* Ni₃NF₃ (110) (space group Pm3̄m), from the bulk band edges: ML-HSE06 hybrid DFT VBM depth below vacuum 5.8 eV
* Ti₃N₄ (100) (space group I4̄3d), from the bulk band edges: ML-HSE06 hybrid DFT VBM depth below vacuum 4.4 eV
* Sr₂Sn(SeO₃)₃ (001) (space group P1̄), from the bulk band edges: ML-HSE06 hybrid DFT VBM depth below vacuum 6.7 eV
* Al₄As₆Se₁₀O₅ (101̄7) (space group R3̄m), from the bulk band edges: ML-HSE06 hybrid DFT VBM depth below vacuum 5.8 eV
* ZnAu₂O₄ (110) (space group I4₁/a), from the bulk band edges: ML-r2SCAN meta-GGA VBM depth below vacuum 7.0 eV
* MnTi₂O₆ (116) (space group I4₁md), from the bulk band edges: ML-r2SCAN meta-GGA VBM depth below vacuum 7.4 eV
* CuY2O4 (space group I41/amd), (110) surface, from the bulk band edges: ML-r2SCAN meta-GGA VBM depth below vacuum 4.9 eV
* VBrF₂ (001) (space group I4₁/amd), from the bulk band edges: ML-HSE06 hybrid DFT VBM depth below vacuum 7.5 eV
* Y(SeO₃)F (011) (space group P2₁/c), from the bulk band edges: ML-HSE06 hybrid DFT VBM depth below vacuum 7.8 eV
* ScGaTe₃ (101) (space group Pnma), from the bulk band edges: ML-HSE06 hybrid DFT VBM depth below vacuum 5.3 eV
* Rb₂CrTe₃O₁₂ (011̄5) (space group R3̄m), from the bulk band edges: ML-HSE06 hybrid DFT VBM depth below vacuum 7.3 eV
* PrHo3Se6 (space group P21/m), (30-1) surface, from the bulk band edges: ML-HSE06 hybrid DFT (remark: 4f levels left out) VBM depth below vacuum 6.2 eV